Values estimated by a neural network for possibly hypothetical materials (not simulated directly).

P0.58Zr0.31W0.11O2.4 glass by ML-r2SCAN+rVV10 (remark: a learned potential made the glass) => mass density 3.69 g/cm³
Ti0.56Mg0.32Hf0.12O1.68 glass by ML-r2SCAN+rVV10 (remark: a learned potential made the glass) => mass density 4.56 g/cm³